1. Ca₀.₅Pb₀.₅TiO₃–SrSnO₃ heterointerface on NdGaO₃(001): an ML model of a dielectric-dependent hybrid + spin-orbit coupling (remark: this method failed a lab check) ΔEv (first layer relative to the second layer) 2.14 eV
2. CaSnO₃–BaHf₀.₂₅Ti₀.₇₅O₃ heterointerface on BaZrO₃(001): an ML model of a dielectric-dependent hybrid + spin-orbit coupling (remark: this method failed a lab check) ΔEv (first layer relative to the second layer) -0.71 eV